Rough figures, taken from calculations and perturbed at random

| Crystal | Space group | System | Method | Remark | Result |
|---|---|---|---|---|---|
| bulk 2H-WS2 | - | As_int(-1) | approximate HSE06 | In r2SCAN a form with the displaced host atom further from the guest, or the host further rearranged, lies up to 0.3 eV below the lowest compact form | energy barrier for diffusion (excluding formation) (within the (0 0 1) plane) 1.33 eV |
| InGaAs2 | P-4m2 | Al migration by the interstitial mechanism, ordered zinc-blende, charge +3 | approximate r2SCAN | - | long-range migration barrier (within the (0 0 1) plane) 1.21 eV |
| HfO2 | P21/c | interstitial S diffusion, monoclinic, charge -2 | approximate r2SCAN | r2SCAN's barrier changed by +0.62 eV from the smaller supercell to the larger, so it may not be converged in the cell's size; The r2SCAN search in 240 sites also met a path whose top is at only about 1.2 eV | migration energy (within the (1 0 0) plane) 1.95 eV |
| Al2O3 | - | Mo atom at an interstitial site carrying total charge +2, θ-phase, unpaired electrons: 2 | approximate r2SCAN | - | migration barrier (along [0 1 0]) 0.63 eV |
| MgO | Fm-3m | Zn migration by the interstitial mechanism, rock-salt, charge +2 | approximate HSE06 | - | long-range migration barrier (in all three dimensions) 0.78 eV |
| Si | - | vacancy-assisted O on Si sites (with V_Si) [0], diamond-cubic, unpaired electrons: 2 | approximate r2SCAN | If the spin changes on the way, to 0 unpaired electrons, the barrier in r2SCAN could be as low as 1.97 eV; If the spin changes on the way, to 0 unpaired electrons, the barrier in HSE06 could be as low as 2.16 eV; In r2SCAN, in the smaller cell, this record's own spin lies at only 1.89 eV at the highest saddle of the path with 0 unpaired electrons | diffusion barrier (in all three dimensions) 2.09 eV |
| BN | F-43m | interstitial S atoms in the +2 charge state, zinc-blende, unpaired electrons: 2 | approximate r2SCAN | If the spin changes on the way, to 0 unpaired electrons, the barrier in r2SCAN could be as low as 4.10 eV; If the spin changes on the way, to 0 unpaired electrons, the barrier in HSE06 could be as low as 4.08 eV | energy barrier for diffusion (excluding formation) (in all three dimensions) 4.49 eV |
| Mo | Im-3m | Ag hopping via vacancies, bcc, on Mo's site, paired with a vacancy of Mo | approximate r2SCAN | - | long-range migration barrier (in all three dimensions) 1.46 eV |
| β-Ga2O3 | - | -4 state of the Be_Ga–V_Ga complex | approximate HSE06 | The guest and the vacancy have formal charges of one sign, so they may repel, and be kept together only by the definition | kinetic barrier to long-range diffusion (along [0 0 1]) 1.04 eV |
| fcc Au | - | interstitial N | approximate r2SCAN | - | diffusion barrier (in all three dimensions) 0.8 eV |
| WSe2 | - | 0 state of S atom at an interstitial site, bulk 2H | approximate r2SCAN | - | energy barrier for diffusion (excluding formation) (within the (0 0 1) plane) 0.41 eV |
| SiGe, ordered as zinc blende (the real alloy is random) | - | +2 state of Be in interstitial configuration | approximate r2SCAN | - | activation energy for migration (in all three dimensions) 0.3 eV |